Properties predicted by machine learning for real and hypothetical materials (not first-principles results):

| Compound | Theory | Ideal work of separation (unrelaxed) [J/m2] |
|---|---|---|
| single-layer MoTe₂/Ti(112̄0) | ML-r2SCAN+rVV10 | 2.40 |